## GdTiAsO2 (Cmcm, #63)
ML-r²SCAN results
remark: without LO-TO splitting
top optical phonon: 627 cm⁻¹

## YPtSn (P-62m)
ML-r²SCAN results
remark: without LO-TO splitting
top optical phonon: 192 cm⁻¹